Values estimated by a neural network for known or invented materials (not first-principles results)

With ML-r2SCAN+rVV10 with HSE06 band edges, we obtain for tetragonal NbPd3 (001) on cubic Cs2PbCl6 (100) (remark: this method failed a lab check) an electron barrier of 0.47 eV.

Calculations on face-centered cubic Pd (100) on t-HfO2 (001) with ML-r2SCAN+rVV10 with HSE06 band edges (remark: this method failed a lab check) yield an electron barrier of 2.31 eV.

Calculations on β-Ta2N (10-10) on tetragonal TlAlF4 (001) with ML-r2SCAN+rVV10 with HSE06 band edges (remark: this method failed a lab check) yield an electron barrier of 0.93 eV.

Calculations on face-centered cubic Au (111) on rhombohedral NaN3 (11-20) with ML-r2SCAN+rVV10 with HSE06 band edges (remark: this method failed a lab check) yield an electron barrier of 3.53 eV.